ML estimates for known or invented materials:

formula	method	electron barrier [eV]
LaPO4(010) (monazite structure) with a Hf(0001) overlayer	ML-r2SCAN+rVV10 with HSE06 band edges	2.64
CaWO4(112) (scheelite structure) with a RuAl(110) overlayer	ML-r2SCAN+rVV10 with HSE06 band edges	1.36
Ti-terminated PbTiO3(100) (tetragonal perovskite structure) with a Zn(0001) overlayer	ML-r2SCAN+rVV10 with HSE06 band edges	0.76
ThO2(110) (fluorite structure) with a Cu(111) overlayer	ML-r2SCAN+rVV10 with HSE06 band edges	3.35
LiF(110) (rock salt structure) with a Cr(110) overlayer	ML-r2SCAN+rVV10 with HSE06 band edges	5.23
LaAlO3(11−20) (rhombohedral perovskite structure) with an Al3Sc(111) overlayer	ML-r2SCAN+rVV10 with HSE06 band edges	1.13
SrMoO4(112) (scheelite structure) with an Al(001) overlayer	ML-r2SCAN+rVV10 with HSE06 band edges	0.62
Fe(110) on YF3(010) (β-YF3 structure)	ML-r2SCAN+rVV10 with HSE06 band edges	3.59
Rh(001) on NaTaO3(001) (orthorhombic perovskite structure)	ML-r2SCAN+rVV10 with HSE06 band edges	0.75
InTaO4(−111) (wolframite structure) with an AgMg(110) overlayer	ML-r2SCAN+rVV10 with HSE06 band edges	1.49
Pb(111) on NaCl(001) (rock salt structure)	ML-r2SCAN+rVV10 with HSE06 band edges	2.82
TiO2(110) (rutile structure) with a Pd(001) overlayer	ML-r2SCAN+rVV10 with HSE06 band edges	0.67
Si-terminated La2SiO5(010) (X1 oxyorthosilicate structure) with an Ag(111) overlayer	ML-r2SCAN+rVV10 with HSE06 band edges	2.43
Tl(0001) on LaInO3(001) (orthorhombic perovskite structure)	ML-r2SCAN+rVV10 with HSE06 band edges	1.49
Si2N2O(010) (sinoite structure) with an Y(0001) overlayer	ML-r2SCAN+rVV10 with HSE06 band edges	3.25
LaScO3(010) (orthorhombic perovskite structure) with a Sn(100) overlayer	ML-r2SCAN+rVV10 with HSE06 band edges	2.76
PbWO4(001) (scheelite structure) with a Rh(001) overlayer	ML-r2SCAN+rVV10 with HSE06 band edges	1.91
NiAl(110) on Ga2O3(100) (β-gallia structure)	ML-r2SCAN+rVV10 with HSE06 band edges	0.29
Y2SiO5(−111) (X2 oxyorthosilicate structure) with an AgMg(110) overlayer	ML-r2SCAN+rVV10 with HSE06 band edges	2.18
AlN(10−10) (wurtzite structure) with a TiAl(101) overlayer	ML-r2SCAN+rVV10 with HSE06 band edges	2.65
BaO(001) (rock salt structure) with a Cd(0001) overlayer	ML-r2SCAN+rVV10 with HSE06 band edges	1.43
Sc(0001) on Al2O3(11−20) (corundum structure)	ML-r2SCAN+rVV10 with HSE06 band edges	2.55
C(001) (diamond structure) with a Rh(111) overlayer	ML-r2SCAN+rVV10 with HSE06 band edges	4.51
KCl(001) (rock salt structure) with a Mo(110) overlayer	ML-r2SCAN+rVV10 with HSE06 band edges	2.04
YF3(001) (β-YF3 structure) with a Pt(001) overlayer	ML-r2SCAN+rVV10 with HSE06 band edges	5.38
ZrO2(101) (tetragonal zirconia structure) with a CuZn(110) overlayer	ML-r2SCAN+rVV10 with HSE06 band edges	1.60
Cu(111) on La2SiO5(100) (X1 oxyorthosilicate structure)	ML-r2SCAN+rVV10 with HSE06 band edges	2.85
BeAl2O4(101) (olivine structure) with a Hf(0001) overlayer	ML-r2SCAN+rVV10 with HSE06 band edges	3.73
LaPO4(010) (monazite structure) with a Mo(110) overlayer	ML-r2SCAN+rVV10 with HSE06 band edges	3.05
LaInO3(100) (orthorhombic perovskite structure) with a Co(0001) overlayer	ML-r2SCAN+rVV10 with HSE06 band edges	1.37
Sb(0001) on BeO(10−10) (wurtzite structure)	ML-r2SCAN+rVV10 with HSE06 band edges	5.54
Ca-terminated CaTiO3(010) (orthorhombic perovskite structure) with a Pb(111) overlayer	ML-r2SCAN+rVV10 with HSE06 band edges	1.22